Surrogate-model predictions

{"compound": "wurtzite gallium(III) nitride", "system": "Sn_{Ga}–F_{N}", "method": "ML-estimated DFT-HSE06", "complex binding energy for neutral defects (> 0 is attractive) [eV]": 1.11}